# Estimates from a network trained on simulations (not simulated directly)

Sc$_2$Se$_2$S (space group Cmcm) was studied in ML-r²SCAN, where its static permittivity equals 22.9.